Read every value below as a machine-learned estimate of what the stated method would give, not as a calculation or measurement. Some random noise has been added.

For a-Al0.5Ca0.5O0.91N0.23 on Si3Ge(001) with one Ga atom in place of a host Si atom at the interface (remark: an idealized interface; a learned potential made the glass), the segregation energy (dopant energy at the best interface site minus that inside the semiconductor) at the surrogate r²SCAN level of theory is -0.2 eV.
In the surrogate HSE06 description of Na in an interstitial position adjacent to a substitutional H impurity at the C site in 4H-silicon carbide, the E_bind (isolated defects minus complex) for neutral defects is 3.39 eV.
Applied to the Ir(001)-on-β-gallia-structured Al2O3(100) interface carrying 6.1 atoms/nm² of B (remark: not checked against measurements), surrogate r²SCAN gives the relaxed work of separation (cost per unit area of detaching the film, with the impurity on the more favourable face) as 0.1 J m-2.
For the interfacial work of separation of Pb(111) on NaCl(110) with 6.4 atoms of N per square nanometre between them (remark: not checked against measurements), surrogate r²SCAN yields 0.0 J m-2.
If surrogate HSE06 is used for an extra Mn atom between lattice sites held at a vacancy decorated with one Te on adjacent substitutional sites in Si, the resulting trapping energy (energy released when the neutral cluster binds one more neutral interstitial) is 3.0 eV.
